Approximate values from a learned model for real and hypothetical materials (not simulated directly):

Compound; Symmetry; Case; Theory; Remark; Result
Cs2SrU3Se8; R3m; -; ML-r2SCAN+rVV10; -; formation enthalpy -1.64 eV per atom
a-Si0.7In0.3O1.13N0.48/gallium nitride stack; -; -; ML-r2SCAN with hybrid band edges; "a learned potential made the glass; this method failed a lab check"; CBO (barrier for electrons) 0.92 eV
TaBe4Au5; Cm; -; ML-r2SCAN; -; estimated energy band gap 0.00 eV
Pd5CuHg3; C2/m; neutral Cu vacancy defect, Cu-rich; ML-r2SCAN; -; formation energy E_f 0.73 eV
glassy Ag41S59; -; -; ML-r2SCAN; a learned potential made the glass; static dielectric constant ε_0 16.9
amorphous Al50Hf39Ti11 oxide; -; -; ML-r2SCAN with HSE06's shift; "a learned potential made the glass; this method failed a lab check"; estimated band gap energy by the Tauc method 4.31 eV
CaGeO3; Pnma; Y atom occupying a Ca lattice site, at the allowed chemical potentials that minimize its formation energy; ML-r2SCAN with HSE06 band edges; further charges may be stable; E_form (E_F at midgap) -1.07 eV
film of cobalt aluminide (110) on Ti-terminated Ti2SC(0001) (211 MAX type); -; -; ML-r2SCAN+rVV10; this method failed a lab check; W_sep 4.49 J/m^2
KIrH4; Pnma; -; ML-r2SCAN; -; total (electronic + ionic) dielectric constant 7.4
NaNd(TeO4)2(010) surface; P-1; -; ML-RPBE; -; nitrogen adsorption energy calculated with the RPBE functional 2.85 eV
Tl4InGa3Cl24; P21/c; -; ML-r2SCAN; -; r2SCAN high-frequency relative permittivity 3.23
TbThBe4Pd3Au3; P6/mmm; -; ML-r2SCAN; -; modulus of elasticity in shear 50 GPa
Ba2Ni4InAs3; P-4m2; -; ML-r2SCAN; -; formation enthalpy -0.58 eV per atom
digallium pentatelluride (100) [I4/m] on silver gallium sulfide (110) [I-42d]; -; -; ML-r2SCAN+rVV10; this method failed a lab check; W_sep 0.28 J/m^2
nickel monoaluminide (110) [Pm-3m] on Ca2AsI(0001) [R-3m]; -; -; ML-r2SCAN+rVV10; this method failed a lab check; W_sep 0.21 J/m^2
film of copper(111) on lead fluoride (110) (fluorite type); -; -; ML-r2SCAN+rVV10 with HSE06 band edges; -; barrier height Φ_Bn 2.46 eV
Hg2Nb2O7; C2/c; O vacancy defect; ML-r2SCAN with HSE06 band edges; further charges may be stable; (0/+1) level relative to the valence band maximum 2.76 eV
ZrW2(110) [Fd-3m] on alumina(01-12) [R-3c], coincidence cell 4; -; -; ML-r2SCAN+rVV10; this method failed a lab check; W_sep 2.18 J/m^2
K3GdSb2(10-13) surface; P-3m1; -; ML-r2SCAN; -; ionization potential 2.55 eV
GdMg3; Fm-3m; -; ML-r2SCAN; -; free-carrier plasma frequency 3.85 eV
ZnCoB(001) surface; Fmmm; -; ML-PBEsol; -; surface energy γ 1.89 J/m^2
AgTaN2; I-42d; -; ML-r2SCAN; -; r2SCAN high-frequency relative permittivity 7.47
Y(OH)S(210) surface; Pnma; -; ML-r2SCAN; -; ionization potential 5.66 eV
Cu2InAlSe4; I-4; -; ML-r2SCAN; -; effective mass (holes) 0.94 mₑ
Bi2OSe2(100) surface; Cmc21; from the bulk band edges; ML-HSE06; -; ionization potential 5.28 eV
NiAuZn3; P21/m; (110) surface; ML-LDA; -; vacuum work function 4.86 eV
Ta4Cr5W; P4/mmm; -; ML-r2SCAN; -; formation enthalpy 0.10 eV per atom
Ge2Te3Mo3O16; Ia-3; -; ML-HSE06; -; ε_∞ 4.42
Al2Mo4O9; Amm2; -; ML-r2SCAN+U; -; bulk modulus B 200 GPa
Ta2AlC on β-Ga2O3(001); -; -; ML-r2SCAN with HSE06 band edges; this method failed a lab check; barrier height Φ_Bn -0.06 eV
CaV2(P2O7)2; P-1; temp. 300 K; ML-r2SCAN+U; -; isotope-pure lattice thermal conductivity (LTC) 2.49 W/m·K
Ba3V6Ni6O8; P1; -; ML-r2SCAN; -; estimated energy band gap 0.00 eV